Hf3Si2 on an AlN(000-1) substrate by ML-r²SCAN with HSE06 band edges (remark: this method failed a lab check) → φBn 2.38 eV
Ce4 La2 O11 (space group P21/c) by ML-DFT (r2SCAN) → B0 149 GPa
I5 Pb2 Rb1 (space group I4/mcm), (0 0 1) slab by ML-r²SCAN+rVV10 → ionization potential (IP) 5.33 eV
Bi1 Ca1 N5 Nb2 (space group Fdd2) by ML-r²SCAN+rVV10 → predicted band-gap energy 1.22 eV
In1 Sc3 Te6 (space group R3m) by ML-G0W0 with spin-orbit coupling → predicted band-gap energy 0.94 eV
a-Sr46.3Ga3.8Lu3.8O23.1N23.1 by ML-r²SCAN+rVV10 (remark: a learned potential made the glass) → tensile modulus 47.5 GPa
Fm-3m NiSi2(111)/P4/nmm LaSF(001) by ML-r²SCAN+rVV10 with HSE06 band edges (remark: this method failed a lab check) → φBn -0.17 eV
a-Zn30.4Bi15.7O53.9 by ML-DFT (r2SCAN) (remark: a learned potential made the glass) → static dielectric constant ε0 18.1
Bi8 Sb4 Sc2 Zr1 (space group Cmc21) by ML-r²SCAN+rVV10 → Drude plasma energy ħΩ_p 2.22 eV
Bi1 Hg1 Li1 Sn1 Sr2 (space group P3m1), (10-11) slab by ML-DFT (r2SCAN) → γ_surf 0.60 J/m2
largely disordered LaMo/amorphous ZrO2, with 4.5 interfacial O atoms per nm² by ML-DFT (r2SCAN) (remark: a learned potential made the glass; this method failed a lab check) → EWF 3.41 eV
a-SnTeS (atomic ratio Sn:Te:S = 86:8:6) by ML-DFT (r2SCAN) (remark: a learned potential made the glass) → static dielectric constant ε0 28.5
iron chromium sulfide (space group C2/m), (1 0 0) slab by ML-DFT (r2SCAN) → γ_surf 0.75 J/m2
Hf5Ge3 on a F-terminated diamond(100) substrate by ML-DFT (r2SCAN) → energy per unit interface area -2.20 J/m2
cesium trivanadate (space group C2/c) by ML-DFT (r2SCAN) (remark: without LO-TO splitting) → highest-frequency Γ mode without LO–TO splitting 1043 1/cm
I in Ag at 650 K by ML-DFT (r2SCAN) → ΔG_seg at grain boundaries -0.62 eV
Cu1 S3 Sc1 Sn1 (space group P21/m) by ML-DFT (r2SCAN) → mh 1.09 m_0
Gd2 O11 Zr4 (space group Cm) by ML-G0W0 with spin-orbit coupling → predicted band-gap energy 6.04 eV
ordered Hf0.25Zr0.75N (space group R-3m) by ML-DFT (r2SCAN) → ρ(300 K) 16.4 μΩ cm
ordered BeTe0.25S0.75 (space group Pmn21), (1 2 0) slab, from the bulk band edges by ML-hybrid DFT (HSE06) → ionization potential (IP) 6.41 eV
As1 B1 Ba3 O3 (space group P63/mmc), O(As) by ML-r²SCAN with HSE06 band edges (remark: further charges may be stable) → (0/−) level relative to the valence band maximum 1.99 eV
I4/mcm RbN3(100) on an I41/amd CaCrO4(101) substrate by ML-r²SCAN+rVV10 with HSE06 band edges → barrier height for holes going from RbN3 to CaCrO4 1.56 eV
As1 Cu1 K2 (space group Cmcm) by ML-r²SCAN+rVV10 (remark: without LO-TO splitting) → highest-frequency Γ mode without LO–TO splitting 277 1/cm
Nb1 Pt1 (space group P4/nmm) by ML-DFT (r2SCAN) → ρ(300 K) 13.7 μΩ cm
a-Mg27.8Al9.6In8.2O54.4 by ML-r²SCAN+rVV10 (remark: a learned potential made the glass) → tensile modulus 124 GPa
TiNb3C2P2 (space group P3m1), Ti and P on each other's sites, charge: 0 by ML-DFT (r2SCAN) → total energy change on exchanging the positions of two nearby atoms 4.81 eV
Mn4 Ni12 W1 Zr2 (space group P4/mmm) by ML-DFT (r2SCAN) → Drude plasma energy ħΩ_p 2.51 eV
Hf4CuAu3 (space group Pmm2), neutral Au vacancy, Au-rich by ML-DFT (r2SCAN) → E_form 2.53 eV
MgGa2 on a GaN(000-1) substrate by ML-r²SCAN with HSE06 band edges (remark: this method failed a lab check) → φBn 0.32 eV
H3 I1 O1 (space group R3m) by ML-r²SCAN+rVV10, with HSE06's ε∞ → static k value 5.80
Cd2 Ce2 P6 Sr3 (space group P-3) by ML-r²SCAN+rVV10 → B0 60 GPa
Na2SrThSn2Au4S8 (space group P2/m) by ML-DFT (r2SCAN) → predicted band-gap energy 0.57 eV